Estimated by a model fitted to DFT

Task: estimate the surrogate r²SCAN+rVV10 result for tetragonal Y2BiO2 (001) on top of tetragonal SrMoO4 (001) (remark: this method failed a lab check: work of separation).
Answer: work of separation W_sep 2 J m⁻²

Task: estimate the surrogate r²SCAN+rVV10 result for P4/mmm Ba2Nb5O9(001) on Fm-3m HoS(100).
Answer: work of separation W_sep 1.55 J m⁻²

Q: What does surrogate r²SCAN+rVV10 give for Pm-3m LaPb3(110) on Fm-3m Cu(111)?
A: The work of separation W_sep is 1.9 J m⁻².

Q: What does surrogate r²SCAN+rVV10 give for P4/mmm PdHg(111) on P63/mcm Y5Si3(10-10)?
A: The work of separation W_sep is 3.32 J m⁻².

Q: What does surrogate r²SCAN+rVV10 give for cubic ThTe (100) on top of tetragonal InGaSb2 (001) [zincblende (100)] (remark: this method failed a lab check: work of separation)?
A: The work of separation W_sep is 2.51 J m⁻².

Q: What does surrogate r²SCAN+rVV10 give for cubic Nb (100) on top of orthorhombic CaCl2 (100) (remark: this method failed a lab check: work of separation)?
A: The work of separation W_sep is 0.65 J m⁻².

Task: estimate the surrogate r²SCAN+rVV10 result for Pd (111) deposited on MgF2 (101) (rutile structure) (remark: this method failed a lab check: a work of adhesion's change between two substrates).
Answer: work of separation W_sep 0.61 J m⁻²

Q: What does surrogate r²SCAN+rVV10 give for rhombohedral YOF (0001) on top of monoclinic Ta2O5 (110)?
A: The work of separation W_sep is 0.78 J m⁻².

Q: What does surrogate r²SCAN+rVV10 give for P4/mmm TiAl(001) on Cmcm NiB(111)?
A: The work of separation W_sep is 4.88 J m⁻².

Q: What does surrogate r²SCAN+rVV10 give for tetragonal WO3 (001) on top of cubic HfO2 (110)?
A: The work of separation W_sep is 0.65 J m⁻².

Task: estimate the surrogate r²SCAN+rVV10 result for tetragonal TbVO4 (100) on top of trigonal CaO2H2 (0001).
Answer: work of separation W_sep 0.58 J m⁻²

Q: What does surrogate r²SCAN+rVV10 give for cubic Au (110) on top of cubic Ni3Si (100)?
A: The work of separation W_sep is 3.15 J m⁻².